Machine-learning estimates, not calculations

Crystal & System & Theory & Result \\
\hline
4H-SiC & Cr on C moving with a neighbouring V_C with charge +3 & ML-r2SCAN & rate-limiting migration barrier 5.75 eV \\
polar orthorhombic HfO2 & Cr_i-O_i pair & ML-predicted HSE06 & binding energy (positive if they attract) (Cr_i(-1) + O_i(-2) → Cr_i–O_i(-3)) 0.23 eV \\